Machine-learning estimates, not calculations

We ran ML-HSE06 hybrid DFT on a Na–C defect pair (Na_i–C_i) in 4H-silicon carbide (remark: shallow levels aren't counted) and found that its (0/-1) defect level above the top of the valence band is 2.11 eV.